Predictions of a model fitted to DFT for possibly hypothetical materials

| formula | symmetry | system | functional | solution energy E<sub>sol</sub> (elemental solute reference) [eV] |
|---|---|---|---|---|
| Nb | Im-3m, #229 | dilute Co impurity | ML-r2SCAN meta-GGA | 0.27 |
| Fe | Fm-3m, #225 | dilute Ta impurity | ML-r2SCAN meta-GGA | -0.10 |